Properties predicted by machine learning for materials that may not exist (not calculations).

| crystal | symmetry | case | method | remark | result |
|---|---|---|---|---|---|
| trirutile-type magnesium bismuthate | - | - | ML-r2SCAN | - | modulus of rigidity 70 GPa |
| Ge2NbSn | Fm-3m | - | ML-PBEsol | - | formation energy 0.04 eV/atom |
| Sr2FeO2Br2 | I4/mmm | at 300 K | ML-r²SCAN+rVV10 | - | lattice thermal conductivity κ_l in the absence of isotopic disorder 3.5 W/mK |
| BiScO3/SrZr0.5Sn0.5O3 on La0.5Bi0.5LuO3(001) | - | - | an ML model of a dielectric-dependent hybrid + SOC | this method failed a lab check | conduction band offset E_c(SrZr0.5Sn0.5O3) − E_c(BiScO3) 1.93 eV |
| RbInSe2 | C2/c | - | an ML model of an optimally tuned hybrid with spin-orbit coupling | - | predicted band gap 3.34 eV |
| Y3TiGa6Cu9 | P4/mmm | - | ML-r²SCAN+rVV10 | - | K_0 115 GPa |
| amorphous Y55Al31Si14 oxide | - | - | ML-r2SCAN | a learned potential made the glass | predicted band gap (tail states included) 4.33 eV |
| Ir2CoZn4 | Cmmm | - | ML-r2SCAN | - | K_0 162 GPa |
| GeCd2Ag | F-43m | - | ML-r2SCAN | - | formation energy 0.17 eV/atom |
| Sr2Al2O5 | Pnma | - | ML-r2SCAN | - | formation energy -3.21 eV/atom |
| amorphous hafnium boron oxynitride (B/(Hf+B) = 0.3, N/(N+O) = 0.41) | - | - | ML-r²SCAN+rVV10 | a learned potential made the glass | dens. 8.23 g/cm^3 |
| HfFeSi | Pnma | iron–silicon anti-site defect pair, charge: 0 | ML-r2SCAN | - | antisite pair formation energy (nearby sites) 2.78 eV |
| Th7N8 | I41/amd | - | ML-r2SCAN | - | modulus of rigidity 83 GPa |
| Cr2Mo3WSe8S3 | P-6m2 | - | ML-r2SCAN | - | formation energy -0.72 eV/atom |
| lithium in rhodium at 700 K | - | - | ML-r2SCAN | - | intergranular segregation free energy -0.27 eV |
| Cs2Ca4SiAs2(0001) slab | P-3m1 | - | ML-r2SCAN | - | surface energy per unit area 0.14 J/m2 |
| LaTm7Zn14Tc7Ru2 | C2/m | - | ML-r2SCAN | 4f levels left out | predicted band gap 0.00 eV |
| Hf2CPo | P63/mmc | - | ML-r2SCAN | - | K_0 138 GPa |
| ZrSi3N | P-3m1 | neutral point defect V_{N}, N-rich | ML-r2SCAN | - | energy of formation 3.48 eV |
| gold | P6/mmm | Si in dilute solid solution | ML-r2SCAN | - | heat of solution ΔH_sol from the pure element 0.90 eV |
| cubic RbCl(100)/tetragonal SnO2(101) junction, fit 2 | - | - | ML-r²SCAN+rVV10 with HSE06 band edges | - | valence band offset E_v(RbCl) − E_v(SnO2) -0.33 eV |
| Ta2PdTe6 (2L) | - | - | ML-r²SCAN+rVV10 | this method failed a lab check | reversible work of separation per unit interface area 0.352 J/m2 |
| bilayer YCl(OH)2 (space group 62) | - | - | ML-r²SCAN+rVV10 | this method failed a lab check | reversible work of separation per unit interface area 0.730 J/m2 |
| Y2Fe2O5F2(100) slab | I41/amd | from the bulk band edges | ML-HSE06 | - | VBM depth below vacuum 6.45 eV |
| Y2ZrC2 | P-3m1 | - | ML-HSE06 | - | predicted band gap 0.00 eV |
| rhombohedral Ti5Al2C3(0001)/cubic Ge(111) interface | - | - | ML-r²SCAN+rVV10 | this method failed a lab check | work of separation (WoS) 3.45 J/m2 |
| Sr0.5Ba0.5HfO3/KNbO3 heterojunction on Ba0.5Ca0.5HfO3(001) | - | - | an ML model of a dielectric-dependent hybrid + SOC | this method failed a lab check | valence band offset E_v(Ba0.5Sr0.5HfO3) − E_v(KNbO3) -0.65 eV |
| largely disordered Tl3Ti on amorphous Al2O3 with 2 O/nm² between them | - | - | ML-r2SCAN | a learned potential made the glass; this method failed a lab check | effective metal work function 3.94 eV |
| K6Nb3VS22 | Pnn2 | - | ML-r²SCAN+rVV10 | - | hole effective mass m_h* 7.5 m0 |
| iridium | Fm-3m | Al in dilute solid solution | ML-r2SCAN | - | heat of solution ΔH_sol from the pure element -1.69 eV |
| Be2NiO3 | P-3m1 | at 300 K | ML-r²SCAN+U | - | lattice thermal conductivity κ_l in the absence of isotopic disorder 55 W/mK |
| Pb5S2I6 (2L) | - | - | ML-r²SCAN+rVV10 | this method failed a lab check | reversible work of separation per unit interface area 0.220 J/m2 |